Learned estimates of DFT results for possibly hypothetical materials

A Gd-on-Ga substitution in gallium aluminum antimonide GaAl4Sb5 in #44 (under the most favorable growth conditions for the defect) was studied in ML-r2SCAN+rVV10 with HSE06 band edges (remark: further charges may be stable), where its energy of formation for net charge 0 with the electron chemical potential at the VBM equals 1.98 eV.

Within ML-r2SCAN+U, the nickel indium gallium oxide NiInGaO4 in #74 is found to have a C66 of 57.9 GPa.

the Ni-Pt compound Ni5Pt6 in #1 was studied in ML-r²SCAN, where its magnetization equals 0.517 T.

Within ML-r²SCAN, a neutral vacant N site in Zr15ScO12N13 in #146 is found to have a net magnetic moment of the vacancy supercell relative to the pristine supercell of 0.841 μ_B.

SrLa2As2 in P4/mbm was studied in ML-r2SCAN+rVV10, where its C12 equals 36 GPa.

Within ML-r²SCAN, GeNi3 in #115 is found to have a total density of states (TDOS) at E_F of 0.588 per eV per atom.

Within ML-r²SCAN, the (111) surface of ZnF2 in Fm-3m (from the bulk band edges) is found to have a conduction band minimum below the vacuum level of 4.19 eV.

Within ML-r2SCAN+rVV10, NbTaGe2P6 in #12 is found to have a total density of states (TDOS) at E_F of 0.223 per eV per atom.

In5As3S3 in #85 was studied in ML-r²SCAN, where its C33 equals 65 GPa.

Within ML-r²SCAN, Zr3TiO8 in I-42m (at 300 K) is found to have a κ_L of 3.52 W m-1 K-1.

Within ML-r2SCAN and r2SCAN+rVV10, NaSCN in #62 is found to have a below-bandgap Fresnel reflectance of 0.0606.

the Ti-Ni compound Ti2Ni3 in #129 was studied in ML-r²SCAN, where its C33 equals 297 GPa.

Lu3SbO3 in #12 (calculated at 300 K) was studied in ML-r²SCAN, where its volumetric specific heat at constant volume equals 2.06 MJ/(m³ K).

Bi2TeSeI2 in #1 was studied in ML-r2SCAN with spin–orbit coupling, where its linear spin-splitting coefficient for holes equals 0.7057 eV Å.

Within ML-r²SCAN, the manganese zinc oxide Mn3ZnO4 in #8 is found to have a highest transverse thin-film piezoelectric coefficient e_31,f of 1.13 C m⁻².

La2OSe2 in #12 (calculated at 300 K) was studied in ML-r²SCAN, where its volumetric specific heat at constant volume equals 1.50 MJ/(m³ K).